compound, method, remark, ΦBn [eV]
Ti2Cu3 contact on 4H-SiC (0001), ML-r²SCAN with HSE06 band edges, this method failed a lab check, 1.22
Sc3Si5 contact on 6H-SiC (0001), ML-r²SCAN with HSE06 band edges, this method failed a lab check, 0.92
Zr2Cu contact on InP (001), ML-r²SCAN with HSE06 band edges, this method failed a lab check, 0.23
MoRh3 contact on 6H-SiC (0001), ML-r²SCAN with HSE06 band edges, this method failed a lab check, 1.64
W contact on 6H-SiC (0001), ML-r²SCAN with HSE06 band edges, this method failed a lab check, 0.97
WNi4 contact on Ga2AsSb (001), ML-r²SCAN with HSE06 band edges, this method failed a lab check, 0.19
Pd2B contact on 3C-SiC (110), ML-r²SCAN with HSE06 band edges, this method failed a lab check, 0.52
ZrNi on InGaP2(001), ML-r²SCAN with HSE06 band edges, this method failed a lab check, 0.69
HfAl3 on Cd2SeTe(001), ML-r²SCAN with HSE06 band edges, this method failed a lab check, -0.12
Ni2Si on ZnO(10-10), ML-r²SCAN with HSE06 band edges, this method failed a lab check, -0.14
VSi2 contact on InAlAs2 (001), ML-r²SCAN with HSE06 band edges, this method failed a lab check, 0.54
CoGa3 contact on ZnO (000-1), ML-r²SCAN with HSE06 band edges, this method failed a lab check, -0.19
YS contact on SiGe (110), ML-r²SCAN with HSE06 band edges, this method failed a lab check, 0.98
Ti2Pd3 on Si(110), ML-r²SCAN with HSE06 band edges, this method failed a lab check, 0.53
Pd5B2 contact on F-terminated diamond (001), ML-r²SCAN with HSE06 band edges, this method failed a lab check, 1.35
Ta2Ni contact on α-Ga2O3 (11-20), ML-r²SCAN with HSE06 band edges, this method failed a lab check, 0.24
YTe contact on Ge (111), ML-r²SCAN with HSE06 band edges, this method failed a lab check, 0.50
SrGe contact on InAlAs2 (110), ML-r²SCAN with HSE06 band edges, this method failed a lab check, 0.29
W contact on β-Ga2O3 (100), ML-r²SCAN with HSE06 band edges, this method failed a lab check, 0.34
YPt3 on diamond(001), ML-r²SCAN with HSE06 band edges, this method failed a lab check, 4.40
VZn3 on AlP(110), ML-r²SCAN with HSE06 band edges, this method failed a lab check, 0.77
YGa6 contact on InP (110), ML-r²SCAN with HSE06 band edges, this method failed a lab check, 0.16
Ta contact on GaN (0001), ML-r²SCAN with HSE06 band edges, this method failed a lab check, 0.58
VB2 on InGaAs2(001), ML-r²SCAN with HSE06 band edges, this method failed a lab check, -0.12
TaNi2Ga contact on AlGaAs2 (001), ML-r²SCAN with HSE06 band edges, this method failed a lab check, 0.87
HfPt3 contact on H-terminated diamond (110), ML-r²SCAN with HSE06 band edges, this method failed a lab check, 4.91
VB2 contact on Ge (001), ML-r²SCAN with HSE06 band edges, this method failed a lab check, 0.60
Ta2B contact on N-terminated diamond (001), ML-r²SCAN with HSE06 band edges, this method failed a lab check, 3.38
Ti2Pd contact on α-Ga2O3 (11-20), ML-r²SCAN with HSE06 band edges, this method failed a lab check, 0.23
Pt2Ga3 contact on InAlP2 (001), ML-r²SCAN with HSE06 band edges, this method failed a lab check, 1.22
Ta5Si3 contact on InGaP2 (001), ML-r²SCAN with HSE06 band edges, this method failed a lab check, 0.80
LaIr5 contact on GaSb (110), ML-r²SCAN with HSE06 band edges, this method failed a lab check, 0.33